Estimated by a model fitted to DFT

Q: What does surrogate r2SCAN+rVV10 give for BaNb<sub>4</sub>O<sub>6</sub>(001) (P4/mmm)/Li(111) (Im-3m)?
A: The interface separation energy is 1.98 J m⁻².

Task: estimate the surrogate r2SCAN+rVV10 result for Pnma Co2Si(100) on P6/mmm YSi2(10-11).
Answer: interface separation energy 3.86 J m⁻²

Task: estimate the surrogate r2SCAN+rVV10 result for MgB<sub>2</sub>(0001) (P6/mmm)/LuS(100) (Fm-3m).
Answer: interface separation energy 3.41 J m⁻²

Q: What does surrogate r2SCAN+rVV10 give for Cu(100) (Fm-3m)/RbLuO<sub>2</sub>(10-14) (R-3m) (remark: this method failed a lab check: work of separation)?
A: The interface separation energy is 0.82 J m⁻².

Q: What does surrogate r2SCAN+rVV10 give for LaMg<sub>3</sub>(100) (Fm-3m)/Sr(0001) (P6<sub>3</sub>/mmc)?
A: The interface separation energy is 1.13 J m⁻².

Q: What does surrogate r2SCAN+rVV10 give for Ta<sub>2</sub>O<sub>5</sub>(100) (C2/c)/CuAlO<sub>2</sub>(11-20) (P6<sub>3</sub>/mmc)?
A: The interface separation energy is 1.51 J m⁻².

Task: estimate the surrogate r2SCAN+rVV10 result for ZrO<sub>2</sub>(100) (P4<sub>2</sub>/nmc)/Rh<sub>2</sub>O<sub>3</sub>(010) (Pbcn).
Answer: interface separation energy 1.56 J m⁻²

Task: estimate the surrogate r2SCAN+rVV10 result for Ti<sub>5</sub>Si<sub>3</sub>(0001) (P6<sub>3</sub>/mcm)/La<sub>2</sub>GeI<sub>2</sub>(0001) (R-3m) (remark: this method failed a lab check: work of separation).
Answer: interface separation energy 1.02 J m⁻²